These calculated values have been blurred a little, so none is exact

Compound, Space group, System, Functional, Remark, Result
monoclinic ZrO2, -, first-neighbour pair formed by N on the O sublattice and a single Y atom replacing Zr, approximate HSE06, -, transition level above valence band (+4/+3) 1.32 eV
wurtzite AlN, -, nearest-neighbor pair of a B_Al substitution and B replacing an Al atom, approximate HSE06, some electrons of B_Al–B_Al(-2) may be the host's own, pair binding energy (B_Al(0) + B_Al(0) + 2 e⁻ → B_Al–B_Al(-2)) 0.87 eV
GaP, F-43m, "+1 state of interstitial Ag, zinc-blende", approximate r2SCAN, -, migration energy (in all three dimensions) 0.37 eV
tetragonal SrTiO3, -, Mg at a site normally held by Ti in the first coordination shell of H at an interstitial site, approximate HSE06, "sensitive to the host's soft mode; the perfect host can distort, which the reference lacks; the host may rearrange around Mg_Ti–H_i(+1)", E(+1/-1) − E_VBM 0.24 eV
fluorite CaF2, -, missing calcium atom paired with a vacancy on the fluorine site, approximate HSE06, -, stabilization energy of the pair in v_Ca(-1) + v_F(+1) → v_Ca–v_F(0) 1.23 eV
β-Si3N4, P63/m, complex of C on the Si site and a H atom at an interstitial site, approximate HSE06, -, binding energy (positive if they attract) (C_Si(0) + H_i(+1) → C_Si–H_i(+1)) 0.77 eV
rock-salt MgO, -, Na on Mg's site next to Na on Mg's site, approximate HSE06, -, binding energy of the neutral pair 0.84 eV
rhombohedral LaAlO3, -, single O vacancy next to the Sr_La substitutional defect, approximate HSE06, -, distance of the +1/0 level below the conduction band 2.21 eV
germanium, -, Ga on Ge's site next to Ga on Ge's site, approximate HSE06, Ga_Ge–Ga_Ge(0) may not be converged; Ga_Ge–Ga_Ge(-1) may not be converged, 0/-1 charge-state transition energy above the VBM 0.08 eV
SiGe, -, "diffusing C interstitials in charge state 0, ordered zinc-blende", approximate r2SCAN, -, hopping barrier for long-range diffusion (in all three dimensions) 0.82 eV
sapphire (Al2O3), -, C-on-O substitution immediately neighbouring Zr substituting for Al, approximate HSE06, -, complex binding energy with E_F at mid-gap 1.49 eV
zinc-blende InP, -, one S atom in place of a host P atom directly beside S on the P sublattice, approximate HSE06, -, "complex binding energy, S_P(+1) + S_P(+1) → S_P–S_P(+2) -0.56 eV"
InGaZnO4, -, "Ca on interstitial sites in the +2 charge state, ordered crystalline", approximate r2SCAN, -, diffusion barrier (along [0 1 0]) 1.54 eV
monoclinic HfO2, P21/c, nearest-neighbor pair of a tungsten atom occupying a hafnium site and a silicon atom occupying a hafnium site, approximate HSE06, some electrons of Si_Hf–W_Hf(-3) may be the host's own, transition level above valence band (-3/-4) 5.31 eV
bixbyite In2O3, -, Mo in place of one In atom beside a C_O substitution, approximate HSE06, a level of C_O–Mo_In may be missing; at or just beyond a band edge in HSE06, transition level above valence band (+1/0) 2.53 eV
CdTe, -, "+2 state of interstitial Sn, zinc-blende", approximate HSE06, -, rate-limiting migration barrier (in all three dimensions) 1.21 eV
AlAs, -, "interstitial Ar atom [0], zinc-blende", approximate HSE06, -, long-range migration barrier (in all three dimensions) 1.34 eV
zinc-blende GaAs, F-43m, Ga occupying one As site with C on the As sublattice as its nearest neighbour, approximate HSE06, -, equilibrium binding energy at mid-gap 0.41 eV
3C-SiC, F-43m, O on the C sublattice directly beside an empty Si lattice site, approximate HSE06, v_Si can rearrange into a lower defect, binding energy of the +1 complex 4.24 eV
orthorhombic Si2N2O, -, Al at a site normally held by Si in the first coordination shell of one C atom in place of a host N atom, approximate HSE06, -, reaction energy gain for Al_Si(-1) + C_N(0) → Al_Si–C_N(-1) -0.21 eV
SnO, P4/nmm, "H migration by the interstitial mechanism, tetragonal, charge +1", approximate r2SCAN, -, long-range migration barrier (within the (0 0 1) plane) 0.7 eV
Ir, -, "Si substituting Ir and migrating via a Ir vacancy, fcc", approximate r2SCAN, -, long-range migration barrier (in all three dimensions) 1.98 eV
zinc-blende ZnSe, -, V_Se-V_Se complex, approximate HSE06, -, location of ε(+4/+2) above the valence band edge 0.79 eV
Y2O3, Ia-3, "Cu on interstitial sites [+1], bixbyite", approximate HSE06, The test that the top is a first-order saddle didn't settle, migration barrier (in all three dimensions) 0.8 eV
ZnO, P63mc, "S migration by the vacancy mechanism, wurtzite, on O's site, paired with a vacancy of O, charge 0", approximate r2SCAN, "In r2SCAN, at the highest saddle, a mostly filled level lies 0.18 eV above the host's conduction edge, so with that method's gap the defect may not hold this charge there", energy barrier for diffusion (excluding formation) (within the (0 0 1) plane) 2.94 eV
diamond cubic Si, Fd-3m, F_i interstitial beside Pt substituting for Si, approximate HSE06, -, complex binding energy for total charge 0 0.77 eV
wurtzite BeO, P63mc, complex of fluorine substituting for oxygen and a missing oxygen atom, approximate HSE06, -, binding energy (positive if they attract) (F_O(0) + v_O(0) → F_O–v_O(0)) 1.01 eV
zinc-blende GaSb, -, complex of Ga on the Sb sublattice and the Te_Sb substitutional defect at nearest-neighbour separation, approximate HSE06, -, binding energy (attraction positive) for Ga_Sb(-2) + Te_Sb(+1) → Ga_Sb–Te_Sb(-1) 0.7 eV
β-Ga2O3, -, Mg at a site normally held by Ga next to Ca substituting for Ga, approximate HSE06, -, energy of the 0/-1 transition below the conduction band bottom 2.75 eV
2H-MoS2, -, H at an interstitial site paired with a single O atom replacing S at nearest-neighbour distance, approximate HSE06, -, binding energy in the neutral charge state 0.96 eV
HfZrO4, Pc, "Sr_Hf-Ta_Hf complex, an ordered alloy", approximate HSE06, -, pair binding energy at total charge -3 -0.31 eV
h-BN, -, single Si atom replacing B directly beside N occupying one B site, approximate HSE06, -, fixed-charge binding energy for N_B(0) + Si_B(+1) → N_B–Si_B(+1) 0.2 eV